Throughout this document, values are a machine-learned model's estimates of what the named functional would produce, not calculations or measurements. Some random noise has been added.

Property: binding energy Eb (neutral defects, positive if bound); system: the Li–Au complex (Li_{Sn}–Au_{i}) in α-SnO (No. 129); ML-predicted HSE06 hybrid DFT value: 0.3 eV.
The binding energy E_b for neutral defects (isolated defects minus complex) that ML-predicted HSE06 hybrid DFT assigns to Ag on Ga's site next to Ge on Ga's site in wurtzite GaN (P63mc) is 3.0 eV.
Going by ML-predicted HSE06 hybrid DFT, the complex binding energy for neutral pair from neutral constituents (positive if bound) for Be on Cd's site next to S on Te's site in zinc-blende CdTe (F-43m) should be 0.2 eV.
Note on single-layer MoS<sub>2</sub> with Pd occupying one Mo site sitting right next to one Ga atom in place of a host Mo atom: binding energy (cost of moving the two defects far apart, all species neutral) with ML-predicted HSE06 hybrid DFT is 1.01 eV.
